Surrogate-model predictions

estimated hybrid DFT (HSE06) gives the indium–chlorine complex (In_Zn–Cl_O) in zincite (zinc oxide) a binding energy (positive if they attract) (Cl_O(+1) + In_Zn(+1) → Cl_O–In_Zn(+2)) of -0.79 eV.

ML-hybrid DFT (HSE06) gives Sn on Ce's site next to interstitial Cu in ceria (CeO2) in Fm-3m a binding energy (positive if they attract) (Sn_Ce(0) + Cu_i(+1) → Sn_Ce–Cu_i(+1)) of 0.57 eV.

ML-estimated hybrid DFT (HSE06) predicts that the strontium–iodine complex (Sr_Si–I_Si) in zinc-blende SiGe (long-range-ordered alloy) has a binding energy (positive if they attract) (I_Si(+3) + Sr_Si(-1) → I_Si–Sr_Si(+2)) of 0.88 eV.

surrogate hybrid DFT (HSE06) gives a fluorine interstitial neighboring substitutional vanadium in diamond-cubic germanium in Fd3̄m, cubic a binding energy (positive if they attract) (between neutral defects) of 1.59 eV.

surrogate hybrid DFT (HSE06) predicts that the copper–chlorine complex (Cuᵢ–Cl_O) in sapphire (alumina) has a binding energy (positive if they attract) (Cl_O(+1) + Cu_i(+3) → Cl_O–Cu_i(+4)) of -0.77 eV.

ML-predicted hybrid DFT (HSE06) gives the boron–gold complex (B_C–Au_C) in 4H-silicon carbide a binding energy (positive if they attract) (Au_C(-2) + B_C(-1) → Au_C–B_C(-3)) of -0.4 eV.

surrogate hybrid DFT (HSE06) predicts that the strontium–aluminum complex (Sr_Ga–Al_Ga) in monoclinic gallium oxide has a binding energy (positive if they attract) (Al_Ga(0) + Sr_Ga(0) → Al_Ga–Sr_Ga(0)) of 0.13 eV.

ML-predicted hybrid DFT (HSE06) predicts that the vacancy–titanium complex (Va_As–Ti_B) in cubic boron arsenide has a binding energy (positive if they attract) (Ti_B(+1) + v_As(0) → Ti_B–v_As(+1)) of 1.9 eV.

ML-hybrid DFT (HSE06) predicts that the lithium–calcium complex (Li_Hf–Ca_Hf) in polar orthorhombic hafnium oxide in Pca2₁, orthorhombic has a binding energy (positive if they attract) (Ca_Hf(-2) + Li_Hf(-3) → Ca_Hf–Li_Hf(-5)) of -0.79 eV.

ML-hybrid DFT (HSE06) predicts that a vanadium interstitial neighboring a vacant zirconium site in m-zirconia has a binding energy (positive if they attract) (Fermi level at the conduction band's bottom) of 1.19 eV.

ML-predicted hybrid DFT (HSE06) predicts that the tellurium–fluorine complex (Te_S–F_S) in 2H-tungsten disulfide has a binding energy (positive if they attract) (F_S(+1) + Te_S(0) → F_S–Te_S(+1)) of 0.22 eV.

ML-hybrid DFT (HSE06) gives the vacancy–boron complex (Va_Si–B_Si) in alpha-quartz silica a binding energy (positive if they attract) (B_Si(-1) + v_Si(-2) → B_Si–v_Si(-3)) of -0.6 eV.

ML-estimated hybrid DFT (HSE06) predicts that the tellurium–sodium complex (Te_N–Na_Ga) in α-gallium nitride has a binding energy (positive if they attract) (Na_Ga(-2) + Te_N(+1) → Na_Ga–Te_N(-1)) of 1.5 eV.

ML-predicted hybrid DFT (HSE06) gives the scandium–cadmium complex (Sc_Ga–Cd_Ga) in zinc-blende gallium phosphide in F4̄3m, cubic a binding energy (positive if they attract) (Cd_Ga(-1) + Sc_Ga(0) → Cd_Ga–Sc_Ga(-1)) of 0.03 eV.

ML-estimated hybrid DFT (HSE06) gives the nickel–hydrogen complex (Niᵢ–Hᵢ) in molybdenite (molybdenum disulfide) in P6₃/mmc, hexagonal a binding energy (positive if they attract) (H_i(+1) + Ni_i(+1) → H_i–Ni_i(+2)) of -0.43 eV.

estimated hybrid DFT (HSE06) predicts that the zirconium–nitrogen complex (Zr_In–N_As) in CuAu-I ordered GaInAs₂ in P4̄m2, tetragonal (long-range-ordered alloy) has a binding energy (positive if they attract) (Fermi level at mid-gap) of 0.05 eV.

surrogate hybrid DFT (HSE06) gives Mg on Si's site next to interstitial Na in diamond cubic Si in Fd-3m a binding energy (positive if they attract) (Mg_Si(0) + Na_i(+1) → Mg_Si–Na_i(+1)) of 0.52 eV.

ML-hybrid DFT (HSE06) gives the vacancy–calcium complex (Va_O–Ca_In) in bixbyite indium oxide a binding energy (positive if they attract) (Fermi level at the host's own trapped hole's level) of 0.28 eV.

ML-hybrid DFT (HSE06) gives the iodine–aluminum complex (I_Te–Al_Cd) in sphalerite-type cadmium telluride a binding energy (positive if they attract) (Al_Cd(+1) + I_Te(+1) → Al_Cd–I_Te(+2)) of -0.35 eV.

estimated hybrid DFT (HSE06) predicts that the scandium–magnesium complex (Sc_Zn–Mg_Zn) in InGaZnO₄ (IGZO) in P2/m, monoclinic (long-range-ordered alloy) has a binding energy (positive if they attract) (Mg_Zn(0) + Sc_Zn(+1) → Mg_Zn–Sc_Zn(+1)) of 0.05 eV.

surrogate hybrid DFT (HSE06) predicts that Te on O's site next to Zr on Sc's site in cubic Sc2O3 in Ia-3 has a binding energy (positive if they attract) (Te_O(0) + Zr_Sc(-1) → Te_O–Zr_Sc(-1)) of 0.89 eV.

ML-hybrid DFT (HSE06) predicts that Nb on Si's site next to P on Si's site in β-Si3N4 in P63/m has a binding energy (positive if they attract) (Nb_Si(-1) + P_Si(+1) → Nb_Si–P_Si(0)) of 1.32 eV.

ML-estimated hybrid DFT (HSE06) predicts that the lithium–lithium complex (Liᵢ–Liᵢ) in zinc-blende aluminum arsenide has a binding energy (positive if they attract) (Li_i(+1) + Li_i(+1) + 2 e⁻ → Li_i–Li_i(0)) of -0.05 eV.

estimated hybrid DFT (HSE06) gives the nitrogen–oxygen complex (Nᵢ–O_C) in diamond (carbon) a binding energy (positive if they attract) (between neutral defects) of 4.41 eV.